Values estimated by a neural network for real and hypothetical materials (not calculations):

When In2GaS4 in Fd-3m is calculated with ML-DFT (r2SCAN), the Young's modulus is 55 GPa.
We ran ML-r²SCAN and r²SCAN+rVV10 on BaSr2MgSe4 in P2/m and found that its sub-bandgap reflectance is 0.152.